Compound	Space group	Case	Functional	Ionization potential (IP) [eV]
Mg4ZnS5(11-20)	R3m, No. 160	from the bulk band edges	ML-HSE	6.88
AgMg2InS4	Pnnm	(211) surface, from the bulk band edges	ML-r²SCAN+rVV10	6.15